Task: estimate the ML-DFT (r2SCAN) result for a neutral Ge vacancy in Ca3LaGe4 (Imm2) (Ge-rich).
Answer: defect formation energy 1.7 eV

Q: What does ML-DFT (r2SCAN) give for a neutral vacant La site (Vac_La) in La2MnNiGe4 (Amm2) (in the lanthanum-rich limit)?
A: The defect formation energy is 4.2 eV.

Task: estimate the ML-DFT (r2SCAN) result for a neutral vacant Ti site (Vac_Ti) in FeTiN (P4/nmm) (in the titanium-rich limit).
Answer: defect formation energy 3.8 eV

Q: What does ML-r2SCAN+rVV10 give for a neutral Se vacancy in BaSe3 (P-421m) (Se-rich)?
A: The defect formation energy is 1.0 eV.

Q: What does ML-DFT (r2SCAN) give for a neutral O vacancy in In31MoO32 (I4mm) (O-rich)?
A: The defect formation energy is 3.2 eV.

Q: What does ML-DFT (r2SCAN) give for a neutral vacant Se site (Vac_Se) in Cu3AsSe4 (I-42m) (in the selenium-rich limit)?
A: The defect formation energy is 1.1 eV.

Task: estimate the ML-DFT (r2SCAN) result for a neutral vacant Y site (Vac_Y) in YAsTe (P4/nmm) (in the yttrium-rich limit).
Answer: defect formation energy 6.4 eV

Q: What does ML-DFT (r2SCAN) give for a neutral vacant B site (Vac_B) in YFe4B2Pd9Pt2 (P6/mmm) (in the boron-rich limit)?
A: The defect formation energy is 0.8 eV.

Q: What does ML-DFT (r2SCAN) give for a neutral vacant Pd site (Vac_Pd) in CePd2Al (Pnma) (in the palladium-rich limit)?
A: The defect formation energy is 2.1 eV.

Task: estimate the ML-r2SCAN+rVV10 result for a neutral vacant Ag site (Vac_Ag) in Ag6SnF12 (R-3) (in the silver-rich limit).
Answer: defect formation energy 1.1 eV

Task: estimate the ML-DFT (r2SCAN) result for a neutral Sc vacancy in SrAu2Sc2 (P4/nmm) (Sc-rich).
Answer: defect formation energy 1.7 eV

Q: What does ML-DFT (r2SCAN) give for a neutral vacant Fe site (Vac_Fe) in NdRhFe5 (P4/mmm) (in the iron-rich limit)?
A: The defect formation energy is 1.0 eV.

Task: estimate the ML-r2SCAN+U result for a neutral Ge vacancy in MoGeSe3 (C2/c) (Ge-rich).
Answer: defect formation energy 1.3 eV

Task: estimate the ML-DFT (r2SCAN) result for a neutral vacant O site (Vac_O) in PbMnO4 (Cmmm) (in the oxygen-rich limit).
Answer: defect formation energy 1.7 eV

Task: estimate the ML-DFT (r2SCAN) result for a neutral vacant Se site (Vac_Se) in Sn3Mo6Se16O8 (P-3m1) (in the selenium-rich limit).
Answer: defect formation energy 1.4 eV

Q: What does ML-DFT (r2SCAN) give for a neutral vacant O site (Vac_O) in calcium scandium oxide (Pnma) (in the oxygen-rich limit)?
A: The defect formation energy is 7.1 eV.